Surrogate-model predictions

{"formula": "Tc(0001) with a NiGe(001) overlayer", "xc": "surrogate r²SCAN+rVV10", "ideal work of separation (W_sep) [J/m²]": 3.34}
{"formula": "SrTiN2(001) with a Co2FeSi(110) overlayer", "xc": "surrogate r²SCAN+rVV10", "remark": "this method failed a lab check: work of separation", "ideal work of separation (W_sep) [J/m²]": 1.75}
{"formula": "Ti2N(110) with a MoC(10-10) overlayer", "xc": "surrogate r²SCAN+rVV10", "ideal work of separation (W_sep) [J/m²]": 5.18}
{"formula": "V3B4(112) with a NiAs(10-11) overlayer", "xc": "surrogate r²SCAN+rVV10", "ideal work of separation (W_sep) [J/m²]": 3.06}
{"formula": "ZnCr2O4(110) with a Hf5Ge3(10-11) overlayer", "xc": "surrogate r²SCAN+rVV10", "remark": "this method failed a lab check: work of separation", "ideal work of separation (W_sep) [J/m²]": 3.11}
{"formula": "I4/mmm Ba2HfS4(001) on F-43m SiC(100)", "xc": "surrogate r²SCAN+rVV10", "ideal work of separation (W_sep) [J/m²]": 1.64}
{"formula": "MnPt(001) with a hexagonal YSi2(10-10) overlayer", "xc": "surrogate r²SCAN+rVV10", "ideal work of separation (W_sep) [J/m²]": 4.14}
{"formula": "PdCu3(100) with a NbSb2(10-1) overlayer", "xc": "surrogate r²SCAN+rVV10", "ideal work of separation (W_sep) [J/m²]": 2.09}
{"formula": "P63/mmc Be(0001) on Pm-3m CsPbF3(100)", "xc": "surrogate r²SCAN+rVV10", "remark": "this method failed a lab check: work of separation", "ideal work of separation (W_sep) [J/m²]": 0.43}
{"formula": "BaSb2O6(11-20) with a BaGeO3(001) overlayer", "xc": "surrogate r²SCAN+rVV10", "ideal work of separation (W_sep) [J/m²]": 1.04}
{"formula": "KBr(100) with a BaAg5(11-21) overlayer", "xc": "surrogate r²SCAN+rVV10", "remark": "this method failed a lab check: work of separation", "ideal work of separation (W_sep) [J/m²]": 0.38}
{"formula": "BiNbO4(010) with a BiGaO3(010) overlayer", "xc": "surrogate r²SCAN+rVV10", "ideal work of separation (W_sep) [J/m²]": 1.57}
{"formula": "Ti8C5(01-15) with a MgB2(0001) overlayer", "xc": "surrogate r²SCAN+rVV10", "ideal work of separation (W_sep) [J/m²]": 5.09}
{"formula": "hexagonal CdS(0001)A with a Ta2AlC(0001) overlayer", "xc": "surrogate r²SCAN+rVV10", "remark": "this method failed a lab check: work of separation", "ideal work of separation (W_sep) [J/m²]": 3.22}
{"formula": "GaS(0001) with a K2S3(110) overlayer", "xc": "surrogate r²SCAN+rVV10", "ideal work of separation (W_sep) [J/m²]": 0.23}
{"formula": "I4/mmm Sr3Ti2O7(001) on Pm-3m KMgH3(110)", "xc": "surrogate r²SCAN+rVV10", "ideal work of separation (W_sep) [J/m²]": 0.45}